Source of all values: a machine-learned model estimating the named method's output, not calculations or measurements. Some random noise has been added.

System: Bi on Se's site next to Si on Se's site in 2H-WSe2 (P63/mmc); functional: ML-DFT-HSE06; E_bind (isolated defects minus complex) for neutral pair from neutral constituents: about 0.22 eV.
Modelling a pair made of Re incorporated on the Ge sublattice and a Fe interstitial in zincblende SiGe (F-43m, no. 216, an ordered alloy) with ML-DFT-HSE06, one finds that the association energy (neutral pair from neutral constituents, > 0 is attractive) is 1.7 eV.
The ML-DFT-HSE06 number for the association energy for neutral defects (energy cost of separating the pair) of Be on Al's site next to interstitial Ru in rhombohedral LaAlO3 (R-3c) is 4.1 eV.
Property: association energy for neutral pair from neutral constituents (isolated defects minus complex); system: Ag on Ge's site next to Ta on Ge's site in diamond-cubic Ge (Fd-3m); ML-DFT-HSE06 value: about 1.5 eV.
The ML-DFT-HSE06 prediction for the full dissociation energy (cost of separating the cluster into a vacancy and individual dopants, all neutral) of a cluster of one B and one N substituted next to a vacancy in Si is 3.2 eV.
Q: What is the ML-DFT-HSE06 binding energy (positive if bound) for neutral pair from neutral constituents for the Co_Ge–N_Si center in zinc-blende Si₀.₅Ge₀.₅ (ordered alloy structure)? A: 2.02 eV.
In this work, the relaxed work of separation for the Cu (111)/anti-CdI2-type Ta2C (01-12) interface with boron at 4.4 atoms per nm² (remark: this method has passed no lab check, and failed one on pairs that react) at the ML-r2SCAN+rVV10 level is about 3.8 J m⁻².
